# Neural-network predictions for possibly hypothetical materials (not calculations)

Calculations on As2Te3(001) grown on GaAs(110) with ML-r2SCAN+rVV10 with HSE06 band edges yield a valence band offset ΔE_v (positive if lower in the substrate) of 0.1 eV.

Calculations on CaS(100) grown on hexagonal MoTe2(0001) with ML-r2SCAN+rVV10 with HSE06 band edges yield a valence band offset ΔE_v (positive if lower in the substrate) of -0.4 eV.

Calculations on InBr(010) grown on Bi2MgO6(101) with ML-r2SCAN+rVV10 with HSE06 band edges yield a valence band offset ΔE_v (positive if lower in the substrate) of 1.6 eV.

With ML-r2SCAN+rVV10 with HSE06 band edges, we obtain for La2SiO5(010) grown on MgTiO3(01-12) a valence band offset ΔE_v (positive if lower in the substrate) of 0.2 eV.

With ML-r2SCAN+rVV10 with HSE06 band edges, we obtain for PbSe(100) grown on IrF3(01-12) a valence band offset ΔE_v (positive if lower in the substrate) of 0.9 eV.

Calculations on SrTe(100) grown on As2Te3(001) with ML-r2SCAN+rVV10 with HSE06 band edges yield a valence band offset ΔE_v (positive if lower in the substrate) of -0.1 eV.

Calculations on BaHCl(001) grown on Ag2BaS2(0001) with ML-r2SCAN+rVV10 with HSE06 band edges yield a valence band offset ΔE_v (positive if lower in the substrate) of -1.0 eV.

With ML-r2SCAN+rVV10 with HSE06 band edges, we obtain for F-43m GaSb(110) on Pnma YF3(111) a valence band offset ΔE_v (positive if lower in the substrate) of 6.3 eV.

Calculations on Pna21 MgSiN2(120) on Cm InGa3N4(010) [wurtzite (11-20)] with ML-r2SCAN+rVV10 with HSE06 band edges yield a valence band offset ΔE_v (positive if lower in the substrate) of -0.9 eV.

Calculations on Li2O(111) grown on rhombohedral MoS2(0001), fit 2 with ML-r2SCAN+rVV10 with HSE06 band edges yield a valence band offset ΔE_v (positive if lower in the substrate) of 0.0 eV.

Calculations on TiO2(100) (P42/mnm) grown on CdZnTe2(112) [zincblende (110)] with ML-r2SCAN+rVV10 with HSE06 band edges yield a valence band offset ΔE_v (positive if lower in the substrate) of -2.8 eV.

Calculations on Pnma Sb2S3(100) on P-3m1 La2O3(0001) with ML-r2SCAN+rVV10 with HSE06 band edges yield a valence band offset ΔE_v (positive if lower in the substrate) of 1.1 eV.

Calculations on Sr3GeO(100) grown on WS2(0001) with ML-r2SCAN+rVV10 with HSE06 band edges yield a valence band offset ΔE_v (positive if lower in the substrate) of 1.2 eV.

With ML-r2SCAN+rVV10 with HSE06 band edges, we obtain for Ag3PSe4(010) grown on NbBO4(110) a valence band offset ΔE_v (positive if lower in the substrate) of 3.3 eV.

With ML-r2SCAN+rVV10 with HSE06 band edges, we obtain for P42/mnm SnO2(100) on I4/mcm SrS2(112) a valence band offset ΔE_v (positive if lower in the substrate) of -2.9 eV.

Calculations on Rb2Se3(110) grown on Cu3NbS4(110) with ML-r2SCAN+rVV10 with HSE06 band edges yield a valence band offset ΔE_v (positive if lower in the substrate) of 0.3 eV.

With ML-r2SCAN+rVV10 with HSE06 band edges, we obtain for SeO2(100) grown on La2Pd2O5(110) a valence band offset ΔE_v (positive if lower in the substrate) of -2.8 eV.

Calculations on K3P(0001) grown on WS2(0001) with ML-r2SCAN+rVV10 with HSE06 band edges yield a valence band offset ΔE_v (positive if lower in the substrate) of 0.8 eV.

With ML-r2SCAN+rVV10 with HSE06 band edges, we obtain for SrF2(111) grown on BaMg2Bi2(10-11) a valence band offset ΔE_v (positive if lower in the substrate) of -6.8 eV.

Calculations on Ag2BaSnSe4(001) grown on triclinic HfZrO4(101) [baddeleyite (-101)] with ML-r2SCAN+rVV10 with HSE06 band edges yield a valence band offset ΔE_v (positive if lower in the substrate) of 3.2 eV.

Calculations on AlInN2(010) [wurtzite (10-10)] grown on SiC(110) (F-43m), fit 3 with ML-r2SCAN+rVV10 with HSE06 band edges yield a valence band offset ΔE_v (positive if lower in the substrate) of -0.6 eV.

With ML-r2SCAN+rVV10 with HSE06 band edges, we obtain for P4mm BaTiO3(100) on C2/m BiS2(10-1) a valence band offset ΔE_v (positive if lower in the substrate) of -1.9 eV.

Calculations on GaP(111)B grown on Bi2SiO5(100), fit 4 with ML-r2SCAN+rVV10 with HSE06 band edges yield a valence band offset ΔE_v (positive if lower in the substrate) of 2.2 eV.

Calculations on Fm-3m MgO(100) on Pnma Sr3SiO(100) with ML-r2SCAN+rVV10 with HSE06 band edges yield a valence band offset ΔE_v (positive if lower in the substrate) of -4.7 eV.